Estimates, from a fitted model

# ML-estimated band gap energy [electron volts]; ML-estimated formation enthalpy [eV per atom]; ML-estimated highest phonon frequency [cm-1]; ML-estimated temperature of fusion [kelvin]; ML-estimated modulus of rigidity [GPa]
SiS2O6 = 6.8 -1.8 1176 594 22.4
CsN2CuSe4 = 1.6 -0.08 898 580 7.5
lanthanum barium rubidium oxide La3Ba2Rb3O8 = 4.7 -2.9 433 1846 32.9
CaSmLiS3 = 3.4 -2.2 334 1720 32.9
AlC3NOSCl5 = 4.2 -0.70 1808 388 4.64
Gd1.6La0.4Ti2O7 = 3.7 -3.6 784 1994 92
YSrTe3Cu = 1.4 -1.4 171 1439 19.7
lead strontium selenide Pb0.9Sr0.1Se = 0.43 -0.64 68.8 1317 26.1
sodium calcium beryllium phosphide Na0.08CaBe2P1.92 = 1.6 -0.8 564 1782 50
potassium rubidium fluoride K0.4Rb0.6F = 10.1 -2.9 205 1020 14.5
aluminum indium nitride Al0.78In0.22N = 4.1 -1.3 783 2302 106
CsSn0.25Ge0.75Br3 = 2.3 -1.3 203 693 8.0
copper scandium strontium telluride CuScSrTe3 = 1.0 -1.3 208 1392 21.5
Fe2KGe2S5Cl4 = 2.2 -1.0 468 841 12.7
CeH3Br6 = 3.6 -1.3 1225 521 7.3
Yb2Ca3S5H2 = 1.7 -1.9 877 1611 35.1
ZrSe2.95PbS0.05 = 0.9 -1.1 256 1301 18.9
potassium thallium telluride KTl5Te8 = 0.57 -0.30 165 688 8.7
PdSF = 1.5 -0.9 504 874 22.3
lanthanum samarium sulfide La3SmS6 = 2.2 -2.4 321 1936 34.1
BaZrS0.64Se2.36 = 1.4 -1.9 331 1674 29.2
Rb4GeP3.2F0.8Se12 = 2.0 -0.77 535 770 8.1
TbAgSnSe4 = 1.1 -1.0 223 1192 18.5
TbTlS3 = 1.9 -1.3 368 1233 21.7
lithium thallium sulfide LiTl4S4 (P-3m1) = 1.4 -0.46 410 688 8.9
indium gallium selenide In0.2Ga0.8Se = 1.9 -0.75 308 1106 17.7
NaBiMoSe4 = 0.9 -0.63 301 996 14.4
GeFe2S4 = 1.0 -0.52 421 1315 31.1
VS2F = 1.1 -1.5 592 868 20.6
neodymium bismuth chromium oxide NdBi0.5Cr0.5O3 = 2.1 -2.8 685 2097 70
Ga2Eu3B2P6 = 0.9 -0.8 673 1462 39.8
magnesium nickel oxide MgNiO2 = 4.1 -2.2 505 2495 109